Surrogate-model predictions

When R-3m PtCoO2(01-12) on P6/mmm TiB2(10-11) is calculated with ML-predicted r2SCAN+rVV10, the ideal work of separation is 2.87 J/m².
We ran ML-predicted r2SCAN+rVV10 on a cubic AuZn(100)/orthorhombic HfGe2(021) stack and found that its ideal work of separation is 2.03 J/m².
When F-43m ZnS(110) on Pbca PdS2(001) is calculated with ML-predicted r2SCAN+rVV10, the ideal work of separation is 0.32 J/m².
When the FeB-structured TiSi(001)/Pd(001) interface is calculated with ML-predicted r2SCAN+rVV10 (remark: this method has passed no lab check, and failed one on pairs that react), the ideal work of separation is 4.18 J/m².
When a cubic CoS2(100)/tetragonal ZnSnP2(100) stack is calculated with ML-predicted r2SCAN+rVV10 (remark: this method failed a lab check: work of separation), the ideal work of separation is 0.96 J/m².
When P-6m2 WN(10-10) on Imm2 Cu2SnTe3(010) is calculated with ML-predicted r2SCAN+rVV10, the ideal work of separation is 0.69 J/m².
We ran ML-predicted r2SCAN+rVV10 on P-3m1 Ta2C(01-11) on F-43m GaAs(100) (remark: this method failed a lab check: work of separation) and found that its ideal work of separation is 2.47 J/m².
When a cubic MgIn2S4(100)/cubic Sr3BiN(110) stack is calculated with ML-predicted r2SCAN+rVV10, the ideal work of separation is 1.38 J/m².